Estimated by a model fitted to DFT

estimated r2SCAN+rVV10 gives cubic AuZn (111) on top of cubic LaMg (110) a work of separation of 2.7 J/m².